Estimates, from a fitted model

# ML-estimated bandgap [electronvolts]
CeCuErS3: 1.55
Nd2ZnS4: 2.61
CsPbBr0.58Cl2.42 (Pnma): 2.81
Y2Te2C4BrF: 2.11
TiSiO4: 4.21
RbDyS1.7Se0.3 (R-3m): 3.49
Mg3Ga8Sn3As12P2: 1.38
In3SiAg3O8: 2.65